Approximate values: calculated results with some random noise added.

If you need the VBO (GaAs relative to In0.1875Ga0.8125As0.9375P0.0625) for the junction between GaAs and In0.1875Ga0.8125As0.9375P0.0625 grown on GaAs(110), approximate HSE06 + SOC gives 0.10 eV.
Approximate HSE06 (VASP, on a learned potential's structure, coarse mesh) | a Σ3(112) molybdenum grain boundary with oxygen segregated to interstitial site 2 | ΔE_seg per defect | about -2.04 eV
Turning to a film of Ti(0001) on NaCl(110) (rock salt structure), the approximate r2SCAN+rVV10 with HSE06 band edges Ec − EF at the interface amounts to about 1.44 eV.
Density functional theory with approximate r2SCAN+rVV10 with HSE06 band edges puts the Ec − EF at the interface for C2/m Hf2Te(001) on P-3m1 HfS2(0001) (remark: this method failed a lab check: a barrier's change between two metals on one substrate) at about 0.4 eV.
For a system consisting of the interface between largely disordered IrPb and amorphous Al2O3, with 7 interfacial O atoms per nm² (remark: a learned potential made the glass), the approximate DFT-r2SCAN W_sep (unrelaxed) is 2.1 J m-2.
